Surrogate-model predictions

## CuCl(100) [F-43m]/NaCl(100) [Fm-3m] stack
ML-predicted r2SCAN+rVV10 results
work of separation: 0.4 J/m²

## Pm-3m TaIr3(100) on Pm-3m PrCd(100)
ML-predicted r2SCAN+rVV10 results
work of separation: 4.55 J/m²

## CaMg2N2(10-11) [P-3m1]/SrZnF4(101) [I4_1/a] stack
ML-predicted r2SCAN+rVV10 results
work of separation: 1.57 J/m²

## Nb(111) [Im-3m]/ScGe2(021) [Cmcm] stack
ML-predicted r2SCAN+rVV10 results
work of separation: 3.78 J/m²

## PtCoO2(11-20) [R-3m]/PdCoO2(0001) [R-3m] stack
ML-predicted r2SCAN+rVV10 results
work of separation: 3.28 J/m²

## Fd-3m ZrW2(111) on Fd-3m LaMg2(111)
ML-predicted r2SCAN+rVV10 results
work of separation: 3.44 J/m²

## HfSiS(001) [P4/nmm]/Pt2Ge3(201) [Pnma] stack
ML-predicted r2SCAN+rVV10 results
work of separation: 0.61 J/m²

## TaS2(0001) [P6_3/mmc]/LiPd(10-10) [P-6m2] stack
ML-predicted r2SCAN+rVV10 results
work of separation: 2.12 J/m²

## ZrTe2(0001) [P-3m1]/In2Ge2O7(111) [C2/m] stack
ML-predicted r2SCAN+rVV10 results
remark: this method failed a lab check: work of separation
work of separation: 0.35 J/m²

## Fm-3m Al(110) on Pm-3m CsHgF3(110)
ML-predicted r2SCAN+rVV10 results
remark: this method failed a lab check: work of separation
work of separation: 2.35 J/m²

## Ir(111) [Fm-3m]/LaZn(100) [Pm-3m] stack
ML-predicted r2SCAN+rVV10 results
work of separation: 4.12 J/m²

## La2O2Se(01-11) [P-3m1]/Sm2O2Se(01-11) [P-3m1] stack
ML-predicted r2SCAN+rVV10 results
work of separation: 1.24 J/m²

## Zr(0001) [P6_3/mmc]/Ag2F(01-11) [P-3m1] stack
ML-predicted r2SCAN+rVV10 results
work of separation: 3.7 J/m²

## Si(100) [Fd-3m]/Nd2O3(0001) [P-3m1] stack
ML-predicted r2SCAN+rVV10 results
work of separation: 1.32 J/m²

## Ti3AlC(100) [Pm-3m]/InPO4(112) [Cmcm] stack
ML-predicted r2SCAN+rVV10 results
remark: this method failed a lab check: work of separation
work of separation: 2.28 J/m²

## MnPd(110) [P4/mmm]/Ag(111) [Fm-3m] stack
ML-predicted r2SCAN+rVV10 results
work of separation: 2.48 J/m²